Estimates, from a fitted model

# ML-estimated thermal conductivity λ [W/(m K)]; ML-estimated atomic volume [Å³ per atom]
AgGa5Se8 = 1.64 24.5
W0.25Sr0.75O2 = 1.39 13.80
KNa2P = 1.68 24.9
Eu3NbO7 = 1.49 13.74
Sm2EuZnO5 = 2.38 13.74
Ca5Ga2Sb6 = 1.38 28.9
TbHSe = 3.96 17.05
ZnGeP0.29As1.71 = 4.95 22.1
Si4Ti2Yb = 14.8 15.94
SiGa = 10.1 19.12
FeS3 = 7.4 16.16
ordered Mg0.8Cd0.2Te = 2.55 33.1
Na3AgTe2 (P21/c) = 0.84 29.1
Bi3Fe5O12 = 3.46 13.55
TaCd2Te2 = 3.21 26.3
AsMg2 = 6.7 21.2
Na0.9Ag0.1SbTe2 = 0.63 31.5
skutterudite FeAs3 = 6.2 16.78
BaNd2CuS5 (Pnma, no. 62) = 1.02 23.4
NdBr2 (P21/c, no. 14) = 1.13 32.5
SrH2O2 = 8.1 11.96
V4GeAs2 = 3.76 14.71
Lu2ZnS4 (Fd-3m, no. 227) = 3.04 22.5
Ca4Hf3Se10 = 1.27 25.5